Estimates from a network trained on simulations (not first-principles results).

We ran ML-r²SCAN on La$_2$W$_2$O$_7$(0 0 1) surface (Pnnm) and found that its E$_{surf}$ is 1.15 J/m^2. When the LaScO$_3$/KTaO$_3$ heterojunction, (001) orientation, at the in-plane lattice constant of BiGa$_{0.75}$Sc$_{0.25}$O$_3$ is calculated with an ML model of a dielectric-dependent hybrid with spin–orbit coupling (remark: this method failed a lab check), the CBO (KTaO$_3$ relative to LaScO$_3$) is -2.65 eV. We ran ML-r²SCAN+rVV10 on Fm-3m SrF2(110) on P42/mnm TiO2(100) (remark: this method failed a lab check) and found that its ideal work of separation is 0.50 J/m^2. We ran ML-r²SCAN+rVV10 with HSE06 band edges on tetragonal Ba$_2$SnO$_4$(001) grown on cubic RuTe$_2$(110) and found that its VBO (Ba$_2$SnO$_4$ relative to RuTe$_2$) is -0.55 eV. When platinum in tungsten at 750 K is calculated with ML-r²SCAN, the segregation free energy at grain boundaries (ΔF$_{seg}$) is -1.72 eV. We ran ML-r²SCAN on amorphous Ta$_{0.55}$La$_{0.27}$Al$_{0.18}$O$_{2.05}$ (remark: a learned potential made the glass) and found that its formation energy per atom is -3.20 eV atom⁻¹. When a film of Sn(100) on rutile-structured ZnF$_2$(110) is calculated with ML-r²SCAN+rVV10 (remark: this method failed a lab check), the ideal work of separation is 0.47 J/m^2. We ran ML-r²SCAN on LaMgGaTe4 (I-4) and found that its ε$_∞$ (r2SCAN) is 8.9. We ran ML-r²SCAN on Sr$_4$AlSi$_3$ (Pmm2) and found that its formation energy is -0.48 eV atom⁻¹. When Pmna PdP2O6(010) on C2/c Li3TaO4(001) is calculated with ML-r²SCAN+rVV10 with HSE06 band edges, the VBO (PdP$_2$O$_6$ relative to Li$_3$TaO$_4$) is -1.27 eV. We ran ML-HSE06 on CsMg$_2$TlS$_3$ (P4$_1$2$_1$2) and found that its estimated E$_{gap}$ is 3.16 eV. We ran ML-r²SCAN+U on Sc$_7$V$_9$O$_{24}$ (P1) and found that its incompressibility is 187 GPa. We ran ML-r²SCAN on amorphous silicon yttrium zirconium boron oxynitride (Y/(Si+Y+Zr+B) = 0.32, Zr/(Si+Y+Zr+B) = 0.22, B/(Si+Y+Zr+B) = 0.08, N/(N+O) = 0.44) (remark: a learned potential made the glass) and found that its static dielectric constant ε$_0$ is 15.7. When amorphous Ge$_{0.49}$Si$_{0.32}$Te$_{0.19}$ is calculated with ML-r²SCAN with HSE06's shift (remark: a learned potential made the glass; this method failed a lab check), the estimated Tauc gap is 0.60 eV. When Va$_\text{Ge}^{0}$ in SrGeV$_2$O$_8$ (P$\bar{3}$) (under germanium-rich conditions) is calculated with ML-r²SCAN, the defect formation energy is 10.46 eV. We ran ML-r²SCAN on La$_2$Pt$_4$AuSn$_3$ (P$\bar{4}$m2) and found that its Drude plasma energy ħΩ_p is 4.12 eV. When amorphous Ta$_{0.52}$Ge$_{0.23}$Ti$_{0.2}$Nb$_{0.05}$O$_{2.29}$ is calculated with ML-r²SCAN with HSE06's shift (remark: a learned potential made the glass; this method failed a lab check), the estimated Tauc gap is 4.48 eV. When Ba$_3$SrZn$_4$ (P4/mmm) is calculated with ML-r²SCAN, the Drude plasma energy ħΩ_p is 4.02 eV. When an amorphous SiO$_2$/HfO$_2$ gate stack with 50% Ba–50% Sm oxide dipole layer is calculated with ML-r²SCAN (remark: a learned potential made the glass; this method failed a lab check; the HfO2 is largely crystalline), the gate threshold voltage shift is -1.003 V. When Te$_2$AsP (P2$_1$2$_1$2$_1$) is calculated with ML-r²SCAN+rVV10, the estimated E$_{gap}$ is 0.53 eV. When BaSrCrRuO$_6$ (P3m1) is calculated with ML-r²SCAN, the hole effective mass is 4.0 m_e. When Fe$_5$(AsO$_4$)$_3$Cl (P6$_3$/m) is calculated with ML-r²SCAN+U, the hole effective mass is 17.7 m_e. We ran ML-HSE06 on Li$_2$(NH$_3$)$_2$Te (C2/m) and found that its estimated E$_{gap}$ is 3.02 eV. When HgIn$_2$SnSb$_4$(1 0 1) surface (I$\bar{4}$2m) is calculated with ML-r²SCAN+rVV10, the E$_{surf}$ is 0.57 J/m^2. When Mg$_3$CdBe$_4$Si$_6$As$_{12}$S$_2$ (P1) is calculated with ML-r²SCANh (remark: without LO-TO splitting), the highest phonon wavenumber at q = 0 (without LO–TO splitting) is 523 1/cm. When v$_\text{As}^{0}$ in ZrTi$_4$As$_6$ (Cmcm) (under arsenic-rich conditions) is calculated with ML-r²SCAN, the defect formation energy is 2.33 eV. We ran ML-r²SCAN+rVV10 on orthorhombic Si$_2$N$_2$O(100) covered by foordite SnNb$_2$O$_6$(100) (remark: this method failed a lab check) and found that its ideal work of separation is 1.34 J/m^2. We ran ML-HSE06 with spin–orbit coupling on InAs0.25P0.75/GaAs0.4375Sb0.5625 on Hg0.25Mg0.75Se(110) (remark: this method failed a lab check) and found that its CBO (GaAs$_{0.4375}$Sb$_{0.5625}$ relative to InAs$_{0.25}$P$_{0.75}$) is 0.26 eV. When La$_3$Ni$_8$Cu(0 0 1) surface (Cmcm) is calculated with ML-PBEsol, the E$_{surf}$ is 1.47 J/m^2. We ran ML-r²SCAN on Sc$_2$IrPd$_3$Sn$_4$ (P$\bar{4}$m2) and found that its formation energy is -0.54 eV atom⁻¹. When B2 TlCl(110) grown on orthorhombic GeS(001) is calculated with ML-r²SCAN+rVV10 with HSE06 band edges, the VBO (TlCl relative to GeS) is -1.04 eV. We ran ML-r²SCAN+rVV10 on orthorhombic Zn$_2$SnO$_4$(010) [spinel (110)] covered by tetragonal AgInS$_2$(110) (remark: this method failed a lab check) and found that its ideal work of separation is 1.48 J/m^2.